Machine-learning estimates, not calculations

We ran ML-r²SCAN+rVV10 on Fd-3m ZrMo2(111) on P63/mmc Er(10-10) and found that its ideal work of separation is 3.76 J m-2.
When P-6m2 TaN(11-20) on I4/mcm CuAl2(101) is calculated with ML-r²SCAN+rVV10, the ideal work of separation is 3.1 J m-2.
We ran ML-r²SCAN+rVV10 on cementite-type Cr3C(001)/tetragonal Ba2SnO4(001) (remark: this method failed a lab check: work of separation) and found that its ideal work of separation is 1.62 J m-2.
When cubic Nb3Sn(111)/L12 VRh3(100) is calculated with ML-r²SCAN+rVV10, the ideal work of separation is 4.49 J m-2.
When cubic TaIr3(110)/bcc Ta(110) is calculated with ML-r²SCAN+rVV10, the ideal work of separation is 6.05 J m-2.
When orthorhombic SrSnO3(001)/cubic PbS(110) is calculated with ML-r²SCAN+rVV10, the ideal work of separation is 1.13 J m-2.
We ran ML-r²SCAN+rVV10 on cubic PtP2(100)/orthorhombic PdSe2(001) and found that its ideal work of separation is 0.89 J m-2.
When Pm-3m PrHg(110) on Pnma K2SO4(001) is calculated with ML-r²SCAN+rVV10 (remark: this method failed a lab check: work of separation), the ideal work of separation is 0.46 J m-2.
We ran ML-r²SCAN+rVV10 on cubic ZnGa2O4(111)/hexagonal Al5C3N(0001) and found that its ideal work of separation is 2.05 J m-2.
We ran ML-r²SCAN+rVV10 on hexagonal PtSb(10-10)/triclinic CaGe2O5(100) (remark: this method failed a lab check: work of separation) and found that its ideal work of separation is 0.43 J m-2.
We ran ML-r²SCAN+rVV10 on cubic LaRu2(100)/tetragonal Cr5B3(101) and found that its ideal work of separation is 4.76 J m-2.
We ran ML-r²SCAN+rVV10 on tetragonal CoPt(001)/ε-Cu15Si4(100) and found that its ideal work of separation is 4.19 J m-2.